Estimated by a model fitted to DFT

Crystal, Functional, Remark, Work of separation [J m-2]
W(110)/N-terminated Ta₂N(1̄21̄1) interface, estimated r2SCAN+rVV10, "this method has passed no lab check, and failed one on pairs that react", 4.56
CuAu₃(111)/Ag(111) stack, estimated r2SCAN+rVV10, -, 2.55
ScPt₃(100)/ZnGa₂Te₄(100) stack, estimated r2SCAN+rVV10, this method failed a lab check: work of separation, 1.64
MoSe₂(0001)/InGaO₃(0001) stack, estimated r2SCAN+rVV10, -, 0.35
Y₂BiO₂(001)/Mn₃Ga(001) stack, estimated r2SCAN+rVV10, -, 2.6
Ga(111)/LaPb₃(110) stack, estimated r2SCAN+rVV10, -, 1.48
Y₂C(0001)/NiSb(101̄1) stack, estimated r2SCAN+rVV10, -, 2.71
Ti₂GaN(0001)/hexagonal MoTe₂(0001) stack, estimated r2SCAN+rVV10, this method failed a lab check: work of separation, 1.89